Crystal  Symmetry  Functional  εs
ErMoO4Cl  C2/m  ML-DFT (r2SCAN)  9.2
TaSr2N3  C2/c, monoclinic  ML-DFT (r2SCAN)  14.3
CaSbO2N  P31  ML-r2SCANh  12.8
Sn4Zr3TiO12  R3m  ML-hybrid DFT (HSE06)  34.2
HfFeO3  Pnma, orthorhombic  ML-r2SCAN+U and HSE06  26.1
Al2NbYRa2O9  Cm, monoclinic  ML-DFT (r2SCAN)  28.6
SnFeNaO4  Pmc2_1, orthorhombic  ML-PBEsol+U  17.6
KGeTaO5  P31m, trigonal  ML-DFT (r2SCAN)  15.3
ZnCu2SiTe2Se2  C2, monoclinic  ML-DFT (r2SCAN)  11.9
Y2Se2O  R3m, rhombohedral  ML-r2SCAN and r2SCAN+rVV10  15.4
MoV6Se11S3  P1, triclinic  ML-r2SCAN and r2SCAN+rVV10  16.8
BiTaSr2O6  P2_1/c, monoclinic  ML-DFT (r2SCAN)  58.6